1. K<sub>8</sub>Re<sub>5</sub>Pb<sub>3</sub>Br<sub>3</sub>O<sub>22</sub> [#37]: ML-QSGW predicted energy band gap 4.2 eV
2. a-(Ta<sub>2</sub>O<sub>5</sub>)<sub>0.538</sub>(GeO<sub>2</sub>)<sub>0.462</sub>: ML-r²SCAN with HSE06's shift (remark: a learned potential made the glass; this method failed a lab check) predicted optical gap E<sub>opt</sub> from Tauc extrapolation 4.9 eV